Output of a DFT surrogate:

Compound; Symmetry; System; Theory; Remark; Result
amorphous SiO2/HfO2 stack with an oxide layer whose cations are 50% actinium and 50% strontium; -; -; ML-r2SCAN; "a learned potential made the glass; this method failed a lab check; the HfO2 is largely crystalline"; ΔVth -0.920 V
amorphous Ge28Si58Te14; -; -; an ML model of a learned potential; -; volumetric mass density 4.20 g/cm3
CaPt3Ru; P4/nmm; -; ML-r2SCAN; -; ħω_p 4.41 eV
hexagonal Sc3U7Ti2Ge4; P63/mmc; -; ML-PBEsol; -; ΔHf -0.25 eV per atom
amorphous Sb19P5S76; -; -; ML-r²SCAN with HSE06's shift; "a learned potential made the glass; this method failed a lab check"; predicted Tauc gap energy ET 1.93 eV
film of Sr2ZnN2(001) on Ca4As2O(101); -; -; ML-r²SCAN+rVV10; this method failed a lab check; ideal work of separation 1.11 J m-2
monoclinic AgAuO2; P21/c; N dopant on an O site; ML-r²SCAN with HSE06 band edges; further charges may be stable; ε(0/-1) − Ev 1.36 eV
monoclinic Cu2CdGeTeS3; Cm; at 300 K; ML-r²SCAN+rVV10; -; isotopically pure lattice thermal conductivity 3.7 W/(m·K)
monoclinic CaCuAgH4F2; P21/c; -; ML-r²SCAN+U; -; rigidity modulus 20.4 GPa
trigonal BaLa2ScCo20; P-3m1; -; ML-r2SCAN; -; predicted energy band gap 0.00 eV
P63/mmc Pm(0001) on C2/m Ni3Sn4(001); -; -; ML-r²SCAN+rVV10; this method failed a lab check; ideal work of separation 2.67 J m-2
Mo5MnCr4; P4/mmm; -; ML-r2SCAN; -; rigidity modulus 106 GPa
amorphous WO2.372N0.419; -; -; ML-r2SCAN; a learned potential made the glass; DC dielectric constant 13.8
rhombohedral NaAcTe2; R-3m; -; ML-r²SCAN+rVV10; without LO-TO splitting; top zone-centre optical mode 144 1/cm
amorphous Ti0.9Sn0.1O2 on monolayer MoS2; -; -; ML-r²SCAN with hybrid band edges; "a learned potential made the glass; this method failed a lab check"; conduction band discontinuity (Ti0.9Sn0.1O2 relative to MoS2) 0.41 eV
Fr3AgW2O8; R-3m; -; ML-r2SCAN; -; incompressibility 33.6 GPa